These calculated values have been blurred a little, so none is exact

{"compound": "romarchite (tin monoxide)", "system": "sodium–indium complex (Na(Sn)–In(Sn))", "method": "approximate HSE06", "Eb (In(Sn) (q = -1) + Na(Sn) (q = -1) + 2 h⁺ ⇌ (In(Sn)-Na(Sn)) (q = 0), > 0 is attractive) [eV]": 0.33}